Estimates, from a fitted model

# ML-estimated thermal conductivity [W/(m K)]; ML-estimated highest Raman-active frequency [cm⁻¹]; ML-estimated bulk modulus [GPa]; ML-estimated Debye temperature [kelvin]
Ba3Ru2O7: 2.32 655 130 349
Sr4ErB3O10: 1.56 1335 80 409
K2TiTeO6: 5.00 799 130 569
Tb2Pd2O7: 4.88 654 200 456
AgRbI2 (I4/mcm): 0.339 126 14 107
La2.7Ni0.3VPbO8: 1.43 840 90 317
BeAs2Si (I-42d): 59 553 90 456
Co12P5: 2.98 430 200 462
HfSb2W3O6F20: 1.04 1103 20 221
KBiTe2: 0.78 132 28 166
Mg0.02Zn0.98Te: 8.5 219 50 224
AgBiTiO: 5.9 470 79 182
CdSc6Te2: 4.28 257 67 299
Al0.1Cr0.9As: 3.83 336 100 383
Ba2TiSe3F2 (P4/nmm): 1.28 414 42 227
CrSnSe3: 1.64 288 41 211
RbTlS2: 0.88 328 22 158
Al4Gd2O9: 7.8 882 180 642
K5TbBr8: 0.65 192 14 152
HoCu4Ge (F-43m): 21.4 265 110 319
Nb3RhS6: 3.88 421 100 354
CaH4SeO6: 1.37 2499 40 357
Ba0.7Sr0.3F2: 3.11 311 59 301
Cs4Mn3F10: 1.39 399 48 281
V0.94Ti0.06Si2: 17.6 441 170 769
NbAlCo: 9.2 384 190 433
Ho1.97Ni0.03O3: 7.5 614 150 395
SnTe2: 1.66 173 29 153
Cu0.45Ag0.475Au0.025InTe2: 1.54 179 39 174
Sn0.75Mn0.25S2: 2.05 352 38 252
Ca0.804Ni0.2Mg0.982Fe0.011Mn0.003C2O6: 4.76 1518 100 582
K4Ge3Te14: 0.71 234 17 148